Output of a DFT surrogate for real and hypothetical materials (not simulated directly):

1. Rb3Hg3HBr5Cl5 [P-1]: ML-r2SCAN+rVV10 energy offset between the first and second valence bands 0.013 eV
2. YVNi2Sn2 [Pmn21]: ML-r²SCAN energy offset between the first and second valence bands 0.007 eV
3. monoclinic CrPS [P2_1/c]: ML-r²SCAN energy offset between the first and second valence bands 0.040 eV
4. BaAs2 [I4122]: ML-r2SCAN+rVV10 energy offset between the first and second valence bands 0.334 eV
5. triclinic As2Cs4S8Te [P-1]: ML-r2SCAN+rVV10 energy offset between the first and second valence bands 0.035 eV
6. Cs2K4Ti3F18 [P-1]: ML-r²SCAN energy offset between the first and second valence bands 0.000 eV
7. monoclinic F26Rb6Si2Sn3 [P2_1]: ML-r²SCAN energy offset between the first and second valence bands 0.000 eV
8. triclinic H15Mg13NO4 [P-1]: ML-r2SCAN+rVV10 energy offset between the first and second valence bands 0.038 eV
9. triclinic C11H5F4NO [P-1]: ML-r2SCAN+rVV10 energy offset between the first and second valence bands 0.103 eV
10. rhombohedral Br4Cs8FH3 [R-3m]: ML-r2SCAN+rVV10 energy offset between the first and second valence bands 0.063 eV
11. trigonal H2La2SSe [P-3m1]: ML-r²SCAN energy offset between the first and second valence bands 0.098 eV
12. monoclinic C2P2S2Sr [C2/c]: ML-r²SCAN energy offset between the first and second valence bands 0.016 eV